Calculated results with some random noise added

{"compound": "θ-Al2O3", "system": "vacancy of O next to interstitial H", "method": "approximate HSE06", "remark": "the atom fills the vacancy", "ε(+1/-1) above the valence band maximum [eV]": 5.47}
{"compound": "4H-carborundum", "space_group": "P6₃mc", "system": "complex of vanadium on the silicon site and beryllium on the silicon site", "method": "approximate DFT-HSE06", "pair binding energy (energy released on pairing) for Fermi level in the middle of the gap [eV]": 0.54}